Crystal; Functional; Remark; Equilibrium contact angle [°]
Ag(111) on InTaO4(−111) (wolframite structure); ML-r²SCAN+rVV10; this method failed a lab check; 108
4H-type SiC(10−10)–Mo(110) interface; ML-r²SCAN+rVV10; this method failed a lab check; 77
MgF2(100)–Cd(0001) interface; ML-r²SCAN+rVV10; this method failed a lab check; 116
PdCoO2(01−12)–Rh(001) interface; ML-r²SCAN+rVV10; this method failed a lab check; 95